Surrogate-model predictions

Compound & Method & Remark & W_sep [J/m2] \\
\hline
fcc Cu(110)/Ruddlesden-Popper Ca₃Ti₂O₇(100) & ML-r²SCAN+rVV10 & this method failed a lab check: work of separation & 1.11 \\
bcc Cr(111)/tetragonal MoO₂(101) & ML-r²SCAN+rVV10 & - & 3.23 \\
cubic AcH₂(111)/hexagonal Mg(101̄0) & ML-r²SCAN+rVV10 & - & 1.09 \\
fcc Au(100)/1:2 ordered perovskite Ba₃MgNb₂O₉(011̄1) & ML-r²SCAN+rVV10 & this method failed a lab check: work of separation & 0.95 \\
cubic LaTe(100)/orthorhombic PtGe₂(110) & ML-r²SCAN+rVV10 & - & 1.47 \\
delafossite PtCoO₂(0001)/rhombohedral Bi₄Se₃(0001) & ML-r²SCAN+rVV10 & - & 2.82 \\
rock-salt InTe(100)/rhombohedral NaTmS₂(101̄4) & ML-r²SCAN+rVV10 & this method failed a lab check: work of separation & 0.5 \\
orthorhombic LaGaO₃(100)/SiC(110) [F4̄3m] & ML-r²SCAN+rVV10 & - & 3.6 \\
orthorhombic Co₂Si(100)/fcc Au(110) & ML-r²SCAN+rVV10 & - & 3.03 \\
cubic TiW(111) [bcc (111)]/hexagonal Al₅C₃N(0001) & ML-r²SCAN+rVV10 & this method failed a lab check: work of separation & 2.26 \\
hexagonal BaAg₅(0001)/cubic CoSi₂(111) & ML-r²SCAN+rVV10 & - & 2.03 \\
tetragonal CrO₂(100)/tetragonal YSi₂(001) & ML-r²SCAN+rVV10 & - & 2.06 \\
cubic HfN(100)/anti-Ruddlesden-Popper Ca₄P₂O(001) & ML-r²SCAN+rVV10 & this method failed a lab check: work of separation & 0.86 \\
P4/nmm BiOF(001) on Pm-3m BaSnO3(100) & ML-r²SCAN+rVV10 & - & 0.73 \\
cubic HoTl(110)/cubic LaCd(110) & ML-r²SCAN+rVV10 & - & 2.03 \\
hexagonal WC(101̄1)/cubic Sr₃SnO(100) & ML-r²SCAN+rVV10 & - & 1.96 \\
Fm-3m Cu(111) on I-42d CuAlSe2(101) & ML-r²SCAN+rVV10 & this method failed a lab check: work of separation & 1.32 \\
tetragonal Ta₂Ni(110)/hcp Er(0001) & ML-r²SCAN+rVV10 & - & 3.88 \\
tetragonal TiH₂(112)/SnSe(100) [Pnma] & ML-r²SCAN+rVV10 & this method failed a lab check: work of separation & 0.93 \\
Li(110)/TiO₂(100) (rutile structure) interface & ML-r²SCAN+rVV10 & this method failed a lab check: a work of adhesion's change between two substrates & 1.81 \\
cubic Rb₂O(111)/orthorhombic In₄Se₃(010) & ML-r²SCAN+rVV10 & - & 0.29 \\
Fd-3m NdMg2(100) on F-43m ZnTe(100) & ML-r²SCAN+rVV10 & this method failed a lab check: work of separation & 1.93 \\
cubic YPt₃(110)/tetragonal TiAl₃(112) & ML-r²SCAN+rVV10 & - & 4.61 \\
CoAl(110)/AlF₃(101̄0) (rhombohedral trifluoride structure) interface & ML-r²SCAN+rVV10 & this method failed a lab check: a work of adhesion's change between two substrates & 0.26 \\
Imm2 Cu2SnTe3(121) on P63/mmc Ti(0001) & ML-r²SCAN+rVV10 & - & 2.59 \\
cubic Li₃Sb(111)/cubic Li₂Te(111) & ML-r²SCAN+rVV10 & - & 0.82 \\
SnSe(100) [Pnma]/rhombohedral Bi₂Se₃(0001) & ML-r²SCAN+rVV10 & - & 0.29 \\
hexagonal NiAs(101̄0)/pyrochlore Bi₂Ru₂O₇(110) & ML-r²SCAN+rVV10 & - & 1.51 \\
orthorhombic CrB(021)/hexagonal TaB₂(101̄1) & ML-r²SCAN+rVV10 & - & 5.24 \\
Cmc21 Si2N2O(110) on R-3c Ga2O3(10-11) & ML-r²SCAN+rVV10 & - & 2.35 \\
Im-3m Nb(110) on Fd-3m LaPt2(111) & ML-r²SCAN+rVV10 & - & 3.23 \\
pyrochlore Bi₂Ru₂O₇(110)/cubic YIr₂(110) & ML-r²SCAN+rVV10 & - & 3.02 \\